Output of a DFT surrogate for known or invented materials (not first-principles results)

Calculations on a chlorine-for-oxygen substitution (Cl_{O}) in magnesium gallium oxide (space group Fd-3m, cubic) with ML-HSE06 (remark: further charges may be stable) yield a transition level above valence band (+1/0) of 5.13 eV.
Calculations on Ti3MoSiB7 (space group Cmcm, orthorhombic) with ML-r²SCAN yield a bulk modulus of 261 GPa.
Calculations on Y4Ga2O9 (space group P21/c) with ML-HSE06 yield a predicted band gap of 5.35 eV.
Calculations on ScB2 (10-11) (P6/mmm) on CdO (100) (Fm-3m) with ML-r2SCAN+rVV10 (remark: this method failed a lab check) yield a work of separation of 2.46 J/m².
With ML-r2SCAN+rVV10, we obtain for CuAl2 (101) (I4/mcm) on CaSe (100) (Fm-3m) (remark: this method failed a lab check) a work of separation of 0.66 J/m².
With ML-r²SCAN, we obtain for RuAlSi2P5 (space group P1, triclinic) a bulk modulus of 125 GPa.
With ML-HSE06, we obtain for Cu on Ge's site in Cu2GaGePS3 (space group Cm) (remark: further charges may be stable) a transition level above valence band (+1/0) of 0.01 eV.
Calculations on Zn7Ni12SnAs4 (space group P4/mmm) with ML-r²SCAN yield a resistivity at 300 K of 26.8 μΩ cm.
Calculations on the (11-20) facet of zirconium scandium gallium oxide Zr3Sc8Ga2O3 (space group P3m1, trigonal) with ML-r²SCAN yield a work function of 3.15 eV.
With an ML model of a dielectric-dependent hybrid + spin-orbit coupling, we obtain for a NaNbO3/Sr0.5Pb0.5Sn0.75Ge0.25O3 heterostructure on a (001) Sr0.5Ca0.5ZrO3 substrate (remark: this method failed a lab check) a hole barrier from the first layer into the second of -0.27 eV.
With ML-r2SCAN+rVV10, we obtain for amorphous LaScHfON (15.5 at.% La, 13.5 at.% Sc, 10.7 at.% Hf, 50.6 at.% O and 9.6 at.% N) (remark: a learned potential made the glass) a density of 6.47 g/cm³.
With ML-r²SCAN, we obtain for P in the Al matrix (T = 900 K) a free energy of segregation to grain boundaries of -0.56 eV.
Calculations on HgIn2Se2S2 (space group C2, monoclinic) with ML-r2SCAN+rVV10 and PBEsol+U yield a static dielectric constant of 13.1.
With ML-r²SCAN, we obtain for the Lu3Si5–4H-SiC (000-1) interface an interface energy of 1.28 J/m².
With ML-r2SCAN with HSE06 band edges, we obtain for interstitial copper (Cu_{i}) in rubidium platinum sulfide RbPt2S3 (space group R-3m, rhombohedral) (remark: further charges may be stable) a transition level above valence band (0/-1) of 2.02 eV.
With ML-r²SCAN, we obtain for the (111) facet of YMo2 intermetallic (space group Fd-3m, cubic) a surface energy of 1.98 J/m2.
With ML-r²SCAN, we obtain for amorphous silicon yttrium oxide (Si0.78Y0.22O1.89) (remark: a learned potential made the glass) a static dielectric constant of 6.32.
Calculations on YH2(AlH4) (space group I4/mmm, tetragonal) with ML-r2SCAN+rVV10 yield a formation energy of -0.33 eV/atom.
With ML-r²SCAN, we obtain for Sr4Ca8La7Fe7Rh7 (space group P2/m, monoclinic) a plasma frequency of 1.43 eV.
Calculations on a neutral vacancy on the oxygen sublattice (V_{O}) in bismuth rhenium oxide Bi3Re2O9 (space group C2/m, monoclinic) (O-rich) with ML-r²SCAN yield a formation energy of 3.38 eV.
With ML-HSE06 + spin-orbit coupling, we obtain for InP/Zn0.6875Cd0.3125Se0.8125Te0.1875 on Zn0.5625Mg0.4375Se(001) (remark: this method failed a lab check) an electron barrier from the first layer into the second of 0.12 eV.
With ML-r²SCAN, we obtain for a neutral H vacancy in PrNi2B2H (space group I4/mmm) (H-rich) a formation energy of 0.86 eV.
Calculations on amorphous tungsten calcium germanium gallium oxide (W0.72Ca0.13Ge0.11Ga0.04O2.57) with ML-r2SCAN+rVV10 (remark: a learned potential made the glass) yield a Young's modulus of 37.9 GPa.
With ML-r2SCAN with HSE06's shift, we obtain for amorphous SiLaAlON (15.3 at.% Si, 13.3 at.% La, 11.7 at.% Al, 43.7 at.% O and 16.2 at.% N) (remark: a learned potential made the glass; this method failed a lab check) a predicted Tauc gap of 4.60 eV.